Machine-learning estimates, not calculations

* rutile (TiO$_2$), Si substituting for Ti neighboring a missing Ti atom: surrogate HSE06 E$_b$ (Si$_\text{Ti}^{×}$ + v$_\text{Ti}$′′′′ -> (Si$_\text{Ti}$–v$_\text{Ti}$)′′′′, positive = bound) 0.35 eV